Estimates, from a fitted model

ML-estimated C12 (Fe2Ge): 160 GPa
ML-estimated C12 (Rb0.15Cs0.85Br): 9 GPa